monoclinic WO(N2O7) (No. 12) / ML-HSE06 / high-frequency dielectric constant: 2.90
orthorhombic TiVO4(OH) (No. 62) / ML-r2SCAN+U and PBEsol+U / high-frequency dielectric constant: 4.82
orthorhombic BaLaNbO5 (No. 19) / ML-r²SCAN / electronic part of the relative permittivity at the r²SCAN level: 4.32
trigonal Sn3C2Se4O15 (No. 145) / ML-r²SCAN / electronic part of the relative permittivity at the r²SCAN level: 3.42
MnO2F (C2/c) / ML-r2SCAN+U and PBEsol+U / high-frequency dielectric constant: 6.02
trigonal BaSiTeO6 (No. 149) / ML-HSE06 / high-frequency dielectric constant: 3.05
monoclinic indium orthotantalate (InTaO4) (No. 14) / ML-r²SCAN / high-frequency dielectric constant: 4.87
Ho2ZrS5 (Pc) / ML-HSE06 / high-frequency dielectric constant: 7.62